Machine-learning estimates, not calculations

According to ML-estimated r2SCAN+rVV10, BaNb₄O₆(001) grown on NbFeSb(100) (remark: this method failed a lab check: work of separation) has a work of separation of 1.7 J/m².
At the ML-estimated r2SCAN+rVV10 level, YCuS₂(100) grown on ScAuSn(100) shows a work of separation of 0.95 J/m².
At the ML-estimated r2SCAN+rVV10 level, Sc₃InN(100) grown on BeO(101̄0) (remark: this method failed a lab check: work of separation) shows a work of separation of 1.49 J/m².
According to ML-estimated r2SCAN+rVV10, Fe(110) grown on Ca₂AsI(101̄4) (remark: this method failed a lab check: work of separation) has a work of separation of 1.47 J/m².
According to ML-estimated r2SCAN+rVV10, FeCo(110) grown on Bi₂O₂Te(103) (remark: this method failed a lab check: work of separation) has a work of separation of 2.01 J/m².
At the ML-estimated r2SCAN+rVV10 level, ZrRu(111) grown on CaZn₂P₂(0001) (remark: this method failed a lab check: work of separation) shows a work of separation of 2.97 J/m².
At the ML-estimated r2SCAN+rVV10 level, Pt(001) on WO3(−101) (monoclinic tungsten trioxide structure) (remark: this method failed a lab check: a work of adhesion's change between two substrates) shows a work of separation of 0.63 J/m².
According to ML-estimated r2SCAN+rVV10, Al(100) grown on Xe(100) (remark: this method failed a lab check: work of separation) has a work of separation of 0.17 J/m².